YIr2 deposited on F-terminated diamond (100) by ML-r2SCAN → interfacial energy σ -2.08 J/m^2
Ni3Sn4 deposited on AlN (000-1) by ML-r2SCAN → interfacial energy σ 2.07 J/m^2
TiB2 deposited on 4H-SiC (0001) by ML-r2SCAN → interfacial energy σ 1.49 J/m^2
Eu deposited on ZnO (10-10) by ML-r2SCAN → interfacial energy σ -5.22 J/m^2
ZrRuSi deposited on CdS (0001) by ML-r2SCAN → interfacial energy σ -0.33 J/m^2
MgCu2 on CdS(000-1) by ML-r2SCAN → interfacial energy σ -0.42 J/m^2
VB deposited on AlGaAs2 (001) by ML-r2SCAN → interfacial energy σ 2.28 J/m^2
TiSe on c-BN(001) by ML-r2SCAN → interfacial energy σ 3.08 J/m^2
TaNi2 deposited on CdZnTe2 (001) by ML-r2SCAN → interfacial energy σ 1.18 J/m^2
Zr2Rh on Si(001), with segregated S by ML-r2SCAN → interfacial energy σ -0.70 J/m^2
TiGa3 deposited on BeTe (110) by ML-r2SCAN → interfacial energy σ 1.07 J/m^2
NbC deposited on AlAs (110) by ML-r2SCAN → interfacial energy σ 1.02 J/m^2
IrSn2 deposited on InAlAs2 (001) by ML-r2SCAN → interfacial energy σ 0.94 J/m^2
Sc3RuC4 on InGaP2(110) by ML-r2SCAN → interfacial energy σ -0.28 J/m^2
YGa deposited on GaAs (100) by ML-r2SCAN → interfacial energy σ -0.67 J/m^2
Nb3Ir on ZnO(000-1) by ML-r2SCAN → interfacial energy σ -1.00 J/m^2
NiSb deposited on CdS (000-1) by ML-r2SCAN → interfacial energy σ 0.77 J/m^2
TaPt3 deposited on N-terminated diamond (110) by ML-r2SCAN → interfacial energy σ 5.07 J/m^2
Co deposited on GaN (000-1) by ML-r2SCAN → interfacial energy σ 2.75 J/m^2
YGa2 deposited on AlGaAs2 (110) by ML-r2SCAN → interfacial energy σ 0.40 J/m^2
TiNi2Ga on GaN(10-10) by ML-r2SCAN → interfacial energy σ 1.01 J/m^2
HfW2 deposited on InGaAs2 (110) by ML-r2SCAN → interfacial energy σ 0.60 J/m^2
ZrZn on α-Ga2O3(0001) by ML-r2SCAN → interfacial energy σ -3.57 J/m^2
PdZn on GaN(000-1) by ML-r2SCAN → interfacial energy σ 1.68 J/m^2
ZrNi deposited on Si (100), with interfacial Te by ML-r2SCAN → interfacial energy σ -0.04 J/m^2
IrSn deposited on Ga2AsSb (001) by ML-r2SCAN → interfacial energy σ 0.61 J/m^2
VN deposited on ZnO (10-10) by ML-r2SCAN → interfacial energy σ 0.19 J/m^2
TaN deposited on Ga2AsSb (001) by ML-r2SCAN → interfacial energy σ -0.38 J/m^2
PdSn3 deposited on ZnSe (110) by ML-r2SCAN → interfacial energy σ 0.66 J/m^2
Nb6C5 deposited on α-Ga2O3 (0001) by ML-r2SCAN → interfacial energy σ -0.34 J/m^2
TiAl on GaN(10-10) by ML-r2SCAN → interfacial energy σ -0.27 J/m^2
ZrOs2 deposited on GaAs (110) by ML-r2SCAN → interfacial energy σ 0.63 J/m^2